Estimated by a model fitted to DFT

Compound & Symmetry & System & Functional & Remark & Result \\
\hline
wurtzite GaN & - & nearest-neighbour configuration of Y at a site normally held by Ga and Mg substituting for Ga & ML-predicted HSE06 & - & binding energy (positive if they attract) (between neutral defects) 0.08 eV \\
4H-SiC & - & one Ge atom in place of a host C atom and O at a site normally held by Si on neighbouring sites & ML-estimated HSE06 & - & binding energy (Fermi level at the conduction band's bottom) 2.03 eV \\
Hf0.5Zr0.5O2 in hafnia's polar orthorhombic form, with Hf and Zr in alternate (001) planes & - & lanthanum atom occupying a zirconium site beside copper substituting for hafnium & ML-predicted HSE06 & shallow levels aren't counted & location of ε(-3/-4) above the valence band edge 3.09 eV \\
baddeleyite (ZrO2) & - & defect pair of a substitutional Sr impurity at the Zr site and interstitial vanadium & ML-HSE06 & - & binding energy (positive if they attract) (Fermi level at mid-gap) 1.33 eV \\
polar orthorhombic HfO2 & - & K_Hf-O_i complex & ML-HSE06 & - & binding energy for K_Hf(-3) + O_i(0) → K_Hf–O_i(-3) 0.93 eV \\
zinc-blende SiGe & - & substitutional I on the Ge site and Pt at a site normally held by Ge side by side, an ordered alloy & estimated HSE06 & - & pair binding energy at total charge -1 0.95 eV \\
h-BN & - & O in place of one N atom beside a F_N substitution & ML-HSE06 & - & binding energy for F_N(+1) + O_N(+1) → F_N–O_N(+2) -0.96 eV \\
θ-Al2O3 & C2/m & phosphorus atom occupying an oxygen site paired with substitutional silicon on the aluminum sublattice & ML-estimated HSE06 & shallow levels aren't counted & depth of the +4/+2 level below the CBM 5.79 eV \\
alpha-quartz SiO2 & P3221 & B on the Si site next to a Sr atom occupying a Si site & ML-estimated HSE06 & - & energy released by the reaction B_Si(-1) + Sr_Si(0) → B_Si–Sr_Si(-1) 1.89 eV \\